Surrogate-model predictions for possibly hypothetical materials

Calculations on La2Hf2Al2Ga7Si [Pmm2] with ML-r2SCAN yield an interband imaginary permittivity ε″ at 3 eV of 19.1.

Calculations on MgTiPt6 [I4/mmm] with ML-r2SCAN yield an interband imaginary permittivity ε″ at 3 eV of 20.5.

With ML-r2SCAN, we obtain for CaLa₂Zr₃Sn₁₂ [#156] an interband imaginary permittivity ε″ at 3 eV of 18.3.

With ML-r2SCAN, we obtain for Mg₁₇Cu₈Si₇Sn [#11] an interband imaginary permittivity ε″ at 3 eV of 19.8.

Calculations on LaYCoPd [#38] with ML-r2SCAN yield an interband imaginary permittivity ε″ at 3 eV of 12.3.

With ML-r2SCAN, we obtain for CaHfH₄ [#141] an interband imaginary permittivity ε″ at 3 eV of 5.06.

Calculations on Co₅Ir₃ [#119] with ML-r2SCAN yield an interband imaginary permittivity ε″ at 3 eV of 19.4.

With ML-r2SCAN, we obtain for Ti₆SiSe₂ [#189] an interband imaginary permittivity ε″ at 3 eV of 13.0.

Calculations on Ir₃Ga [#194] with ML-r2SCAN yield an interband imaginary permittivity ε″ at 3 eV of 19.4.

With ML-r2SCAN, we obtain for Sr₂Ga₁₀CuIr [#189] an interband imaginary permittivity ε″ at 3 eV of 16.3.

With ML-r2SCAN, we obtain for Sr₂Ge₄ZnAl₃ [#115] an interband imaginary permittivity ε″ at 3 eV of 22.5.

With ML-r2SCAN, we obtain for LaYRhZn [#38] an interband imaginary permittivity ε″ at 3 eV of 12.3.

Calculations on RhAg₈Zn₄ [#139] with ML-r2SCAN yield an interband imaginary permittivity ε″ at 3 eV of 7.21.

Calculations on La₄Zn₃C₄ [#82] with ML-r2SCAN yield an interband imaginary permittivity ε″ at 3 eV of 8.1.

Calculations on ordered LaHf₁.₂Zr₀.₈AlRu₄ [#225] with ML-r2SCAN yield an interband imaginary permittivity ε″ at 3 eV of 18.6.

With ML-r2SCAN, we obtain for ScTa₂Al₆ [#25] an interband imaginary permittivity ε″ at 3 eV of 18.0.

Calculations on Ni4SnTa3 [Pm] with ML-r2SCAN yield an interband imaginary permittivity ε″ at 3 eV of 19.3.

Calculations on Cr₂Ni₉Pd [#123] with ML-r2SCAN yield an interband imaginary permittivity ε″ at 3 eV of 14.6.

With ML-r2SCAN, we obtain for InPdSn₅ [#123] an interband imaginary permittivity ε″ at 3 eV of 10.9.

Calculations on Ti₂NiPtCu₂Al₂ [#115] with ML-r2SCAN yield an interband imaginary permittivity ε″ at 3 eV of 13.8.

Calculations on LaRh₂Bi₃ [#26] with ML-r2SCAN yield an interband imaginary permittivity ε″ at 3 eV of 14.9.

With ML-r2SCAN, we obtain for Ir₉Rh₂Au [#10] an interband imaginary permittivity ε″ at 3 eV of 17.3.

With ML-r2SCAN, we obtain for Dy₂Co₃Ge₅ [#15] an interband imaginary permittivity ε″ at 3 eV of 15.7.

Calculations on Sr3Ga4Pt3AuC [P4/nmm] with ML-r2SCAN yield an interband imaginary permittivity ε″ at 3 eV of 7.11.

Calculations on V₂Ni₅B₈ [#99] with ML-r2SCAN yield an interband imaginary permittivity ε″ at 3 eV of 13.7.

With ML-r2SCAN, we obtain for AlMn2Si2 [P4/nmm] an interband imaginary permittivity ε″ at 3 eV of 17.5.

Calculations on La3Pd8Y [R3m] with ML-r2SCAN yield an interband imaginary permittivity ε″ at 3 eV of 15.1.

Calculations on BiCu₂F₈ [#41] with ML-r2SCAN+U yield an interband imaginary permittivity ε″ at 3 eV of 0.97.

With ML-r2SCAN, we obtain for Ti₂AuB [#166] an interband imaginary permittivity ε″ at 3 eV of 14.6.

With ML-r2SCAN, we obtain for MnPdBe [#123] an interband imaginary permittivity ε″ at 3 eV of 11.8.

Calculations on Pr₃PdPt₈ [#160] with ML-r2SCAN yield an interband imaginary permittivity ε″ at 3 eV of 15.2.

Calculations on Cr₃Pt [#12] with ML-r2SCAN yield an interband imaginary permittivity ε″ at 3 eV of 21.9.